# Machine-learning estimates for known or invented materials (not first-principles results)

We ran ML-r²SCAN+U and HSE06 on Bi3CoO7 in Ama2 and found that its ε(0) is 23.9. We ran ML-r2SCAN meta-GGA on Y6Al6Ga36Sb11 in P-3m1 and found that its rigidity modulus is 26.2 GPa. When trigonal SrSb2O6(11-20) covered by hexagonal BN(0001) is calculated with ML-r²SCAN+rVV10 (remark: this method failed a lab check), the work of separation is 0.37 J/m2. When a (10-1)-oriented surface of Zr5Ni6Sn7Se4S in Cm is calculated with ML-r2SCAN meta-GGA, the work function Φ is 4.33 eV.